Neural-network predictions (not simulated directly)

ML-r2SCAN predicts that the calcium indium telluride Ca3InTe2 [I4/mmm, No. 139] has a formation energy of -1.38 eV/atom.
ML-r2SCAN with HSE06's shift gives amorphous Ge–As–Sb (5 at.% Ge, 91 at.% As and 4 at.% Sb) (remark: a learned potential made the glass; this method failed a lab check) a predicted Tauc optical gap of 0.84 eV.
an ML model of the study of adsorption in HSE06 (starting from r2SCAN+rVV10's structures) predicts that the (001) surface of zirconium platinum carbide Zr3PtC [Pnma, No. 62] has a HSE06 adsorption energy of CO of -2.73 eV.
ML-r2SCAN+rVV10 gives the sodium strontium indium telluride NaSr2InTe3 [R3m, No. 160] a predicted bandgap energy of 1.51 eV.
ML-r2SCAN with hybrid band edges predicts that amorphous La0.9B0.1O1.5 on GaN (remark: a learned potential made the glass; this method failed a lab check) has an electron tunneling barrier of 1.85 eV.
ML-DD-RSH-CAM predicts that Ge on N's site in Ge3N4 [P63/m] (remark: further charges may be stable) has a (+/0) CTL above the VBM of 3.04 eV.
ML-HSE06 gives the silver yttrium fluoride Ag3YF6 [R-3c, No. 167] an ε∞ of 2.52.
ML-r2SCAN gives the sodium silver sulfide NaAgS [Cmme, No. 67] a hole effective mass mp* of 0.83 m0.
ML-HSE06 with spin–orbit coupling predicts that the MgSSe (37.5% Se)/InAsP (87.5% P) heterojunction (substrate: GaAs(001)) (remark: this method failed a lab check) has a conduction band step from MgS0.625Se0.375 to InAs0.125P0.875 of -0.76 eV.
ML-r2SCAN predicts that the (11-21) surface of Ba-Au-Ag compound BaAuAg [P-6m2, No. 187] has a surface energy σ of 0.59 J m-2.
ML-r2SCAN predicts that the Y-Pd-Cu-Sn compound YPd4CuSn2 [R-3m, No. 166] has a K0 of 119 GPa.
ML-HSE06 predicts that Ca13CdSi3Te8 [P-3, No. 147] has a predicted bandgap energy of 0.96 eV.
ML-DD-RSH-CAM gives a germanium-site vacancy in Si6Ge5 [R-3c, No. 167] (remark: further charges may be stable) a (0/-) CTL above the VBM of 0.48 eV.
ML-r2SCAN+U predicts that the chromium molybdenum oxide Cr3MoO6 [R3, No. 146] (remark: without LO-TO splitting) has a highest-frequency Γ mode without LO–TO splitting of 681 cm-1.
ML-r2SCAN gives Ba2P2O7 [C2/c, No. 15] a me* of 0.51 m0.
ML-HSE06 with spin–orbit coupling predicts that In0.0625Ga0.9375Sb/Zn0.125Mg0.875Se on Al0.5Ga0.5Sb(001) (remark: this method failed a lab check) has a conduction band step from In0.0625Ga0.9375Sb to Zn0.125Mg0.875Se of 0.31 eV.
ML-r2SCAN+rVV10 with HSE06 band edges gives Bi(0001) on NaTaO3(120) (orthorhombic perovskite structure) a Schottky barrier Φn of 0.19 eV.
ML-r2SCAN+rVV10 predicts that amorphous Si-Ba-O-N (cation ratio Si:Ba = 69:31, N/(N+O) = 0.26) (remark: a learned potential made the glass) has an elastic modulus of 72 GPa.
ML-r2SCAN+rVV10 predicts that amorphous As8Te61Se31 (remark: a learned potential made the glass) has an elastic modulus of 17.5 GPa.
ML-r2SCAN+rVV10 with HSE06 band edges gives a La2O2Te(103)/GaAs(110) junction a valence band step from GaAs to La2O2Te of -0.22 eV.
ML-r2SCAN predicts that CaMg3Si [P21/m] has a plasma energy of 3.37 eV.
ML-r2SCAN predicts that Ge27N28 [P-6m2, No. 187] has a predicted bandgap energy of 0.95 eV.
ML-r2SCAN+rVV10 with HSE06 band edges gives a LaLuO3(100)/Ag2BaGeS4(001) junction a valence band step from Ag2BaGeS4 to LaLuO3 of -1.85 eV.
ML-r2SCAN+rVV10 gives amorphous Ag–Sb–Te (9 at.% Ag, 8 at.% Sb and 83 at.% Te) (remark: a learned potential made the glass) an elastic modulus of 23.8 GPa.